6H SiC(0001)A contacted by cubic Ag(100), coincidence cell 2 by ML-r2SCAN+rVV10 with HSE06 band edges (remark: this method failed a lab check) => electron injection barrier 1.50 eV
Au (Fm-3m), dilute Sc solute by ML-r2SCAN meta-GGA => solution energy relative to the elemental solute -2.52 eV
amorphous Si58Ca22Bi13Ni7 oxide by ML-r2SCAN+rVV10 (remark: a learned potential made the glass) => formation energy E$_f$ -2.84 eV atom⁻¹
BiSe$_2$ homobilayer by ML-r2SCAN+rVV10 (remark: this method failed a lab check) => work of adhesion 0.338 J m⁻²
Fm-3m Tl2PtCl6(100) on Pnma Sb2Se3(101) by ML-r2SCAN+rVV10 with HSE06 band edges => VBM of the film relative to the substrate -1.06 eV
NbSi2 on N-terminated diamond(001) by ML-r2SCAN meta-GGA => energy per unit interface area 3.41 J m⁻²
Dy3Si6N11 (P4bm), (100) surface, from the bulk band edges by ML-r2SCAN meta-GGA (remark: 4f levels left out) => ionization energy 4.99 eV
ReTl$_2$Cl$_6$ (Fm$\bar{3}$m) by ML-r2SCAN+rVV10 (remark: without LO-TO splitting) => highest-frequency Γ mode without LO–TO splitting 345 cm⁻¹
Pa-3 PdSb2(100) on R-3m B6As(10-11) by ML-r2SCAN+rVV10 with HSE06 band edges (remark: this method failed a lab check) => electron injection barrier 1.74 eV
amorphous As$_{70}$In$_{15}$Te$_{15}$ by ML-r2SCAN with HSE06's shift (remark: a learned potential made the glass; this method failed a lab check) => estimated Tauc gap energy E$_T$ 0.60 eV
Ba(110) on X1 oxyorthosilicate-structured La$_2$SiO$_5$($\bar{1}$01) by ML-r2SCAN+rVV10 with HSE06 band edges => electron injection barrier 1.29 eV
monolayer antimonene on Pb(110) by ML-r2SCAN+rVV10 with HSE06 band edges (remark: this method failed a lab check) => electron injection barrier 0.64 eV
Sc$_3$Ir in contact with a-HfO$_2$ by ML-r2SCAN meta-GGA (remark: a learned potential made the glass) => unrelaxed W$_{ad}$ 3.60 J m⁻²
IrC in contact with a-ZrO$_2$ by ML-r2SCAN meta-GGA (remark: a learned potential made the glass) => unrelaxed W$_{ad}$ 2.05 J m⁻²
MgSc$_2$B$_6$ (R$\bar{3}$m) by ML-r2SCAN meta-GGA => intrinsic resistivity at 300 K 11.9 μΩ·cm
amorphous As$_{42}$Sb$_5$Si$_{53}$ by ML-HSE06 hybrid DFT (remark: a learned potential made the glass) => estimated energy gap excluding band tails 1.90 eV
BaNa$_4$P$_2$ (R$\bar{3}$m) by ML-r2SCAN meta-GGA => static dielectric constant κ 16.9
Fe(110) on wurtzite-structured BeO(11$\bar{2}$0) by ML-r2SCAN+rVV10 (remark: this method failed a lab check) => interfacial work of separation 1.10 J m⁻²
Mg (magnesium) (P6$_3$/mmc), dilute Cu dopant by ML-r2SCAN meta-GGA => solution energy relative to the elemental solute 0.34 eV
rhombohedral KErS$_2$(0001) on an Y$_3$AlO$_6$(110) (Cmc2$_1$) substrate by ML-r2SCAN+rVV10 (remark: this method failed a lab check) => interfacial work of separation 0.68 J m⁻²
HfOTe (P4/nmm) by ML-HSE06 hybrid DFT (remark: without LO-TO splitting) => highest-frequency Γ mode without LO–TO splitting 582 cm⁻¹
CdMg$_3$GdRb$_7$Ge$_3$Te$_{15}$ (P2$_1$/c) by ML-r2SCAN+rVV10 => effective hole mass 1.32 m₀
amorphous 83TeO$_2$-17SiO$_2$ (mol%) by ML-r2SCAN+rVV10 (remark: a learned potential made the glass) => formation energy E$_f$ -1.38 eV atom⁻¹
La3Au3As4 (I-43d) by ML-r2SCAN, quasi-harmonic to first order => mean linear thermal expansion coefficient at 300 K from r2SCAN 15.5 ppm/K